Properties predicted by machine learning for real and hypothetical materials (not first-principles results):

formula; space group; theory; result
AlTa₂Ti₈; C2/m; ML-DFT (r2SCAN); magnetization M 0.00 μB/atom
GeS₃SeZr; Cmc2₁; ML-r2SCAN+rVV10 and r2SCAN; second-order elastic constant C12 12 GPa